ML-r²SCAN+rVV10 predicts that strontium arsenide (Sr3As2) in R-3c has a m_e* of 0.217 m0.
ML-r2SCAN meta-GGA gives AlTa4W in F-43m a plasma frequency of 3.50 eV.
ML-r²SCAN with hybrid band edges gives amorphous Be2Ga2O5 on monolayer MoSe2 (remark: a learned potential made the glass; this method failed a lab check) an electron tunneling barrier of 1.06 eV.
ML-HSE06 + spin-orbit coupling predicts that a GaAsP (43.75% P)/In0.0625Al0.0625Ga0.875P heterostructure, (001) orientation, at the in-plane lattice constant of GaP (remark: this method failed a lab check) has an electron barrier from GaAs0.5625P0.4375 into In0.0625Al0.0625Ga0.875P of -0.04 eV.
ML-r2SCAN meta-GGA gives Ga2In6PdO8 in Fm-3m (remark: without LO-TO splitting) a top zone-centre optical mode of 622 cm^-1.
ML-r2SCAN meta-GGA gives Ag3Ni8LiB4O16 in P-1 (temperature: 300) an average lattice thermal conductivity κ_L at 300 K without isotope scattering (Boltzmann transport equation, r2SCAN) of 3.3 W/(m·K).
ML-r²SCAN+rVV10 predicts that CsKRbNaO2 in R3m (at 300 K) has a k_L (no isotope scattering) of 1.30 W/(m·K).
ML-r²SCAN+rVV10 with HSE06 band edges gives cubic ScS(100)/zinc-blende ZnTe(110) (remark: this method failed a lab check) an E_c − E_F at the interface of 0.86 eV.